Re(0001) bonded to orthorhombic perovskite-structured LaInO3(001)
functional: ML-r2SCAN+rVV10 with HSE06 band edges
electron barrier height: 1.23 eV

Mo(110) bonded to rock salt-structured CaO(110)
functional: ML-r2SCAN+rVV10 with HSE06 band edges
electron barrier height: 1.54 eV

Ni(001) bonded to B-type pentoxide-structured Ta2O5(110)
functional: ML-r2SCAN+rVV10 with HSE06 band edges
electron barrier height: 1.72 eV

Ni(111) bonded to X2 oxyorthosilicate-structured Y2SiO5(−111)
functional: ML-r2SCAN+rVV10 with HSE06 band edges
electron barrier height: 3.06 eV

CuZn(110) bonded to zinc blende-structured BAs(110)
functional: ML-r2SCAN+rVV10 with HSE06 band edges
electron barrier height: 1.51 eV

V(110) on ZrSiO4(100) (zircon structure)
functional: ML-r2SCAN+rVV10 with HSE06 band edges
electron barrier height: 1.76 eV

Au(001) bonded to fluorite-structured ThO2(110)
functional: ML-r2SCAN+rVV10 with HSE06 band edges
electron barrier height: 4.01 eV

Pb(111) bonded to rhombohedral trifluoride-structured AlF3(10−10)
functional: ML-r2SCAN+rVV10 with HSE06 band edges
electron barrier height: 1.60 eV

Ni(001) bonded to orthorhombic perovskite-structured NaTaO3(120)
functional: ML-r2SCAN+rVV10 with HSE06 band edges
electron barrier height: 0.36 eV

Ni(001) on CaF2(111) (fluorite structure)
functional: ML-r2SCAN+rVV10 with HSE06 band edges
electron barrier height: 3.67 eV

TiN(001) bonded to ZrO2(001) (baddeleyite type)
functional: ML-r2SCAN+rVV10 with HSE06 band edges
electron barrier height: 0.87 eV

NiAl(110) bonded to Sn-terminated orthorhombic perovskite-structured CaSnO3(010)
functional: ML-r2SCAN+rVV10 with HSE06 band edges
electron barrier height: 1.05 eV

Cu3Au(111) bonded to Hf-terminated orthorhombic perovskite-structured SrHfO3(101)
functional: ML-r2SCAN+rVV10 with HSE06 band edges
electron barrier height: 2.77 eV

W(110) bonded to orthorhombic perovskite-structured CaSnO3(001)
functional: ML-r2SCAN+rVV10 with HSE06 band edges
electron barrier height: 0.24 eV

Pt(111) on LiTaO3(11−20) (lithium niobate structure)
functional: ML-r2SCAN+rVV10 with HSE06 band edges
electron barrier height: 2.08 eV

Co(0001) on HfGeO4(001) (scheelite structure)
functional: ML-r2SCAN+rVV10 with HSE06 band edges
electron barrier height: 2.08 eV

Ta(110) bonded to matlockite-structured BiOCl(001)
functional: ML-r2SCAN+rVV10 with HSE06 band edges
electron barrier height: -0.10 eV

CuAu(101) bonded to orthorhombic perovskite-structured YAlO3(001)
functional: ML-r2SCAN+rVV10 with HSE06 band edges
electron barrier height: 3.84 eV

Ga(010) bonded to zircon-structured ZrSiO4(100)
functional: ML-r2SCAN+rVV10 with HSE06 band edges
electron barrier height: 1.86 eV

Ir(001) bonded to Si-terminated X1 oxyorthosilicate-structured La2SiO5(010)
functional: ML-r2SCAN+rVV10 with HSE06 band edges
electron barrier height: 2.91 eV

TiAl(101) bonded to rutile-structured ZnF2(100)
functional: ML-r2SCAN+rVV10 with HSE06 band edges
electron barrier height: 1.12 eV

RuAl(110) bonded to wurtzite-structured ZnO(11−20)
functional: ML-r2SCAN+rVV10 with HSE06 band edges
electron barrier height: -0.04 eV

Pd(001) on MgF2(110) (rutile structure)
functional: ML-r2SCAN+rVV10 with HSE06 band edges
electron barrier height: 3.41 eV

Pd(111) bonded to Al2O3(100) (β-gallia type)
functional: ML-r2SCAN+rVV10 with HSE06 band edges
electron barrier height: 3.27 eV

Os(0001) on MgSiN2(010) (β-NaFeO2 structure)
functional: ML-r2SCAN+rVV10 with HSE06 band edges
electron barrier height: 3.04 eV

Ni(111) bonded to fluorite-structured SrF2(110)
functional: ML-r2SCAN+rVV10 with HSE06 band edges
electron barrier height: 3.96 eV

Pd(001) bonded to HfO2(001) (baddeleyite type)
functional: ML-r2SCAN+rVV10 with HSE06 band edges
electron barrier height: 2.27 eV

Pd(001) bonded to ilmenite-structured MgTiO3(0001)
functional: ML-r2SCAN+rVV10 with HSE06 band edges
electron barrier height: 2.52 eV

Ta(110) bonded to Sn-terminated orthorhombic perovskite-structured CaSnO3(010)
functional: ML-r2SCAN+rVV10 with HSE06 band edges
electron barrier height: 0.64 eV

Tl(0001) bonded to monoclinic tungsten trioxide-structured WO3(−101)
functional: ML-r2SCAN+rVV10 with HSE06 band edges
electron barrier height: 0.07 eV

Bi(0001) on CdF2(111) (fluorite structure)
functional: ML-r2SCAN+rVV10 with HSE06 band edges
electron barrier height: 0.45 eV

Ni(111) bonded to Ga2O3(100) (β-gallia type)
functional: ML-r2SCAN+rVV10 with HSE06 band edges
electron barrier height: 0.59 eV